ML estimates for real and hypothetical materials (not simulated directly):

Calculations on FeYSr2O5 [Cmc21] with ML-r2SCAN+U and HSE06 yield a static dielectric constant ε0 of 15.7.
Calculations on monolayer BiOBr on Cd(10-10) with ML-r2SCAN+rVV10 yield an unrelaxed separation energy per unit area of 0.28 J m-2.
Calculations on Pt on Zn's site in Zn2TeSe [P-4m2] with ML-DD-RSH-CAM (remark: further charges may be stable) yield an ε(0/-) − Ev of 1.59 eV.
With ML-HSE06 with spin–orbit coupling, we obtain for GaAs0.5P0.5/InAs on GaAs0.125Sb0.875(001) (remark: this method failed a lab check) an Ev(GaAs0.5P0.5) - Ev(InAs) of 0.17 eV.
With ML-r2SCAN, we obtain for Ga3Li4Ge3O12Cl [P4mm] (for T = 300 K) a phonon thermal conductivity of the isotopically pure crystal of 6.1 W m-1 K-1.
With ML-r2SCAN, we obtain for the Ca–Ga2AsP(001) interface an interfacial energy of -3.09 J m-2.
Calculations on the Mo4InS8 (110) surface [F-43m] with ML-r2SCAN+rVV10 yield a specific surface energy of 0.80 J m-2.
Calculations on glassy Si0.42K0.34Na0.13B0.11O1.24 with ML-r2SCAN+rVV10 (remark: a learned potential made the glass) yield an elastic modulus of 33.3 GPa.
With ML-r2SCAN, we obtain for Ru2NbAu [Fm-3m] a plasma frequency ωp of 4.72 eV.
Calculations on TiTe2/single-layer MoSSe (Se side down) with ML-r2SCAN+rVV10 yield an unrelaxed separation energy per unit area of 0.28 J m-2.
With ML-r2SCAN+rVV10, we obtain for a MoO3(100)/MgIn2S4(100) junction (remark: this method failed a lab check) a W_sep of 0.37 J m-2.
With ML-r2SCAN, we obtain for the Cr4Ta3 (001) surface [I4/m] an E_vac − EF of 4.09 eV.